Predictions of a model fitted to DFT for known or invented materials (not calculations).

* BaZn$_2$Si$_2$O$_7$ [Pmn2$_1$]: ML-r²SCAN hole mass 5.6 m_e
* Hf$_7$Co$_{14}$BiP$_{14}$ [Pc]: ML-r²SCAN (remark: without LO-TO splitting) highest zone-center phonon 452 cm-1
* Nb2O5 [Cc], N on O's site: ML-HSE (remark: further charges may be stable) transition level above valence band (+1/0) 1.36 eV
* H2ZnI4 [I-42d]: ML-r²SCAN and r²SCAN+rVV10 static dielectric constant 6.54
* Rb$_4$MgAs$_2$ [R$\bar{3}$m]: ML-r²SCAN+rVV10 hole mass 3.6 m_e
* Sr$_2$BN$_2$Cl [Pnma]: ML-r²SCAN static dielectric constant 8.7
* P4/nmm CaHBr(001) on Fm-3m BaO(100), fit 2: ML-r²SCAN+rVV10 (remark: this method failed a lab check) work of separation 0.24 J/m²
* V$_2$Mo$_3$ [R$\bar{3}$m]: ML-r²SCAN plasma frequency 6.37 eV
* LaAsO4 [P21/c]: ML-r²SCAN, quasi-harmonic to first order mean linear thermal expansion at 300 K by r2SCAN 7.6 10⁻⁶/K
* GaBi [P4/nmm]: ML-r²SCAN+rVV10 (remark: without LO-TO splitting) highest zone-center phonon 178 cm-1
* Re$_2$Mo$_3$W$_6$C$_5$F$_6$ [Pmmm]: ML-r²SCAN formation energy -0.91 eV/atom
* Al$_{0.6875}$Ga$_{0.3125}$As$_{0.1875}$Sb$_{0.8125}$/In$_x$Al$_{1-x}$P (x = 0.25) heterojunction grown on GaAs(001): ML-HSE06 with spin–orbit coupling (remark: this method failed a lab check) hole barrier from the first layer into the second 1.53 eV
* Ta$_3$Cr$_6$Os$_3$C$_5$ [I$\bar{4}$m2]: ML-r²SCAN plasma frequency 2.21 eV
* Cd$_2$SnO$_4$ [Pbca]: ML-HSE electronic permittivity 4.24
* film of MoP(10$\bar{1}$0) on IrAs$_3$(100): ML-r²SCAN+rVV10 with HSE06 band edges (remark: this method failed a lab check) electron barrier 0.93 eV
* P-3m1 Ge2Sb2Te5(0001) on F-43m ZnSe(110): ML-r²SCAN+rVV10 (remark: this method failed a lab check) work of separation 0.27 J/m²